NaGaSiO4 [Pna21] was studied in ML-DFT (r2SCAN), where its valence-band hole effective mass equals 8 m0.

amorphous Hf0.7As0.3O2.15 on 4H-SiC was studied in ML-r²SCAN with hybrid band edges (remark: a learned potential made the glass; this method failed a lab check), where its conduction band offset (insulator minus the semiconductor) equals 0.9 eV.